A fitted model's guesses for possibly hypothetical materials (not calculations).

Sc5Si2S3 in Pm by ML-r²SCAN => modulus of rigidity 62 GPa
(001) TlZr2S4 surface in P21/m, no. 11 by ML-r²SCAN => electron work function 3.1 eV
amorphous Al2O3 with a crystalline Mo3TaN4 overlayer, with 2 interfacial O atoms per nm² by ML-r²SCAN (remark: a learned potential made the glass; this method failed a lab check) => effective work function (EWF) 4.1 eV
La3Ti2Ni12B5 in R-3m, no. 166 by ML-r2SCAN, from the Fermi surface => average unscreened plasma frequency 2.5 eV
ZrRuGa in Cmcm by ML-r²SCAN => predicted energy band gap 0.0 eV
KSrCoF8 in I4/mcm by ML-r2SCAN+U (remark: without LO-TO splitting) => highest-frequency Γ mode without LO–TO splitting 659 cm-1
In0.1875Al0.1875Ga0.625As–AlAs1−xPx (x = 0.4375) heterointerface (substrate: GaAs(001)) by ML-HSE06 + spin-orbit coupling (remark: this method failed a lab check) => conduction-band offset (AlAs0.5625P0.4375 minus In0.1875Al0.1875Ga0.625As) -0.1 eV
TlGa2AlAs4 in I-4 by ML-r²SCAN => m_e* 0.06 m0